Machine-learning estimates, not calculations

At the ML-predicted HSE06 level, a missing Si atom paired with a Cr interstitial in 4H-SiC shows a pair binding energy at total charge 0 of 4.2 eV.
According to ML-HSE06, an extra, interstitial beryllium atom next to interstitial gallium in β-Ga2O3 has a binding energy of the pair in charge state +1 of 0.72 eV.
According to estimated HSE06, Fe on the Al sublattice as a nearest neighbour of one Y atom in place of a host Al atom in α-Al2O3 [R-3c] (remark: shallow levels aren't counted) has a ε(+1/0) referenced to the valence band edge of 1.27 eV.
According to ML-estimated HSE06, Y substituting for Hf beside a S atom occupying an O site in monoclinic HfO2 has a binding energy at E_F = mid-gap of 0.21 eV.
At the estimated HSE06 level, substitutional As on the O sublattice paired with Zr substituting for Zn in crystalline InGaZnO4, with Ga and Zn ordered in rows (remark: shallow levels aren't counted) shows a depth of the +3/+2 level below the CBM of 1.78 eV.
According to ML-estimated HSE06, F on N's site next to interstitial O in wurtzite GaN has a binding energy (positive if they attract) (between neutral defects) of 4.46 eV.
At the ML-estimated r2SCAN level, Ta on interstitial sites in the +2 charge state in zinc-blende ZnTe shows an activation energy for migration of 1.57 eV.
According to ML-predicted HSE06, a single S atom replacing O and a single Sc vacancy on neighbouring sites in cubic Sc2O3 [Ia-3] (remark: shallow levels aren't counted) has a +1/-1 level relative to the VBM of 2.38 eV.
According to estimated r2SCAN, Ta_int, q = +2 in CdTe (zinc-blende) has a migration enthalpy of 1.19 eV.
According to ML-predicted HSE06, the first-neighbour pair formed by Ta occupying one In site and the O interstitial in bixbyite In2O3 has an energy gain upon Ta_In(+2) + O_i(-2) → Ta_In–O_i(0) of 2.27 eV.
At the ML-predicted HSE06 level, Zn substituting for Y as a nearest neighbour of the Fe_Y substitutional defect in cubic Y2O3 [Ia-3] (remark: shallow levels aren't counted) shows a thermodynamic charge transition level (-2/-3) from the valence band of 5.47 eV.
According to ML-estimated HSE06, Ta_i^+1 in Ge (diamond-cubic) has a migration enthalpy of 1.43 eV.